Machine-learning estimates, not calculations

1. α-Al2O3, tungsten at an aluminum site beside substitutional magnesium on the aluminum sublattice: surrogate HSE06 (remark: shallow levels aren't counted) 0/-1 thermodynamic level below the CBM 2.45 eV
2. rutile GeO2, one Ag atom in place of a host Ge atom immediately neighbouring interstitial Na: ML-estimated HSE06 (remark: shallow levels aren't counted) ε(+1/0) measured down from the conduction band edge 3.18 eV
3. wurtzite ZnO in P63mc, complex of Be in place of one Zn atom and C on the O site: ML-estimated HSE06 (remark: shallow levels aren't counted) 0/-1 level below the conduction band minimum 0.46 eV
4. ceria (CeO2), Co_i-Na_i pair: ML-HSE06 (remark: shallow levels aren't counted) depth of the +1/0 level below the CBM 0.25 eV
5. bixbyite In2O3 in Ia-3, Ca_In-V_O pair: estimated HSE06 (remark: shallow levels aren't counted) transition level below conduction band (+2/+1) 2.53 eV
6. polar orthorhombic HfO2 in Pca21, complex of a Be_Hf substitution and an extra, interstitial Na atom: surrogate HSE06 (remark: shallow levels aren't counted) +1/-1 level below the conduction band minimum 4.9 eV
7. beta-Si3N4, Li interstitial beside Si at a N site: ML-predicted HSE06 (remark: shallow levels aren't counted) charge transition level (+2/0) below the conduction band minimum 3.38 eV
8. rock-salt MgO, 1NN complex of an extra Cl atom between lattice sites with the As-on-Mg substitution: ML-predicted HSE06 (remark: shallow levels aren't counted) transition level below conduction band (0/-1) 1.26 eV